| compound | space group | system | method | result |
|---|---|---|---|---|
| Al3Cd6Ag3Pd2O16 | P-42m, tetragonal | 300 K | ML-r²SCAN | lattice thermal diffusivity 0.94 mm²/s |
| CaLaNaTeSe2 | Cmcm, orthorhombic | - | ML-r2SCAN+rVV10 | predicted band gap with spin-orbit coupling 1.69 eV |